Provenance: each value below was estimated by a machine-learned model emulating the named method, and none was calculated or measured. Some random noise has been added.

For reference, the ML-r2SCAN impurity-modified work of separation for the Sb(0001)-on-LaGaO3(120) (orthorhombic perovskite structure) interface carrying 1.1e15 Al atoms per square centimetre (remark: not checked against measurements) is about 0.8 J/m².
This section concerns a defect pair in BAs (F-43m) with one Li atom in place of a host B atom next to substitutional Cl on the As site, whose pair binding energy (energy of the isolated neutral defects minus that of the neutral pair) in ML-HSE06 is 4.0 eV.
Result for the product of an extra Cr atom between lattice sites falling into a single W vacancy in bulk 2H-WS2 (remark: all defects neutral), ML-HSE06 level, defect-defect binding energy: 5.46 eV.
For Cr(110) bonded to Si2N2O(110) (sinoite structure) with Cl at an areal density of 5.9 nm^-2 in between (remark: not checked against measurements), ML-r2SCAN gives the separation energy per unit area (after relaxation, impurity kept on the side that minimizes the energy) as 0.2 J/m².
What does ML-r2SCAN give for the segregation energy (minimum dopant energy over interface sites minus its energy within the semiconductor) of the P_Ge substitutional defect at the interface that Ge(110) forms with Ir2Si (remark: an idealized interface)? -1.53 eV.
The predicted pair binding energy (neutral charge states, negative if unbound) for the nearest-neighbour pair of H at an interstitial site and Mg occupying one Si site in SiGe, using ML-HSE06, is 1.7 eV.
Note that the ML-r2SCAN segregation energy (energy change on moving the dopant from inside the semiconductor to its most stable interface site) for an extra Ni atom between lattice sites at the interface that Ge(001) forms with Ti2Cu3 (remark: an idealized interface) is -2.1 eV.
Estimated complex binding energy (sum of the two neutral formation energies minus that of the neutral pair) for the Al-on-Si substitution next to one Co atom in place of a host N atom in orthorhombic Si2N2O (ML-HSE06): 0.6 eV.
If you need the stepwise interstitial binding energy for a single Cu interstitial trapped by a dopant-vacancy complex of composition As4V in silicon (remark: all defects neutral), ML-HSE06 gives about 3.1 eV.
